Estimated by a model fitted to DFT

crystal, case, method, result
monoclinic Ga2O3, Br_O-S_O complex, ML-estimated HSE06, stabilization energy of the pair in Br_O(+1) + S_O(+4) → Br_O–S_O(+5) -0.84 eV
polar orthorhombic HfO2, Li substituting for Hf directly beside substitutional Mg on the Hf site, surrogate HSE06, association energy for Li_Hf(0) + Mg_Hf(-2) → Li_Hf–Mg_Hf(-2) 0.95 eV